Estimates from a network trained on simulations for possibly hypothetical materials

| formula | symmetry | functional | free-carrier plasma frequency [eV] |
|---|---|---|---|
| In7Ir2Zr | I4/mmm, #139 | ML-DFT-r2SCAN | 4.4 |
| Co2LaZr2 | I4/mmm, #139 | ML-DFT-r2SCAN | 3.7 |
| N2SSc3 | P-3m1, #164 | ML-DFT-r2SCAN | 3.8 |
| AlIrNbRu2Si | I4/mmm, #139 | ML-DFT-r2SCAN | 4.1 |
| Fe4Ni5Pt | C2/m, #12 | ML-DFT-r2SCAN | 5.6 |
| Sc6SeSi2Te3 | C2/m, #12 | ML-DFT-r2SCAN | 3.2 |
| GaIn3La9Ti5 | P1, #1 | ML-DFT-r2SCAN | 1.3 |
| In3SiTe4 | R-3m, #166 | ML-r²SCAN+rVV10 | 3.7 |
| BiP3Se4Y8 | R-3m, #166 | ML-DFT-r2SCAN | 3.7 |
| Ni2VZn2 | C2/m | ML-DFT-r2SCAN | 3.3 |
| Zr2MoIr | Fm-3m | ML-DFT-r2SCAN | 5.7 |
| BiCSc4Sn | Cmcm, #63 | ML-DFT-r2SCAN | 2.2 |
| GaPd2Zr | Fm-3m, #225 | ML-DFT-r2SCAN | 4.5 |
| Ga4InPd6TaY | P3m1, #156 | ML-DFT-r2SCAN | 4.1 |
| Al4CoGd | Cmcm, #63 | ML-DFT-r2SCAN | 3.7 |
| CrSn2Y6 | P-62m, #189 | ML-DFT-r2SCAN | 1.7 |